Estimates, from a fitted model

Columns: ML-estimated θ_D [K]; ML-estimated atomic volume [Å³ per atom]; ML-estimated Young's modulus E [GPa]
Fe<sub>6</sub>NbW<sub>6</sub> [Fd-3m] is 400 13.56 320
GdRh<sub>4</sub>Bi<sub>12</sub> is 150 26.1 66
Nd<sub>0.2</sub>Ca<sub>0.8</sub>Pt<sub>5</sub> is 270 17.73 210
BGe<sub>2</sub>Ru<sub>5</sub> is 370 12.83 250
In2Ru is 310 18.75 160
GaFeGe is 370 14.41 150
Al2Rh is 470 14.73 210
CsV3S3 is 270 21.0 61
ScNi<sub>2</sub>B<sub>2</sub>Se is 450 11.92 190
Tc0.2Tb0.8 is 180 27.5 65
Co<sub>3</sub>Ge is 390 11.36 180
Mn<sub>2</sub>Sb<sub>0.94</sub>Ge<sub>0.06</sub> [P4/nmm] is 240 17.72 64
GdSnIn [P6/mmm] is 210 26.1 79
Ir<sub>0.108</sub>Rh<sub>0.972</sub>Ge is 330 14.77 190
SnNiAl0.98Mg0.02 is 370 17.39 140
LaNi<sub>0.6</sub>Co<sub>0.4</sub>O<sub>3</sub> is 400 11.48 150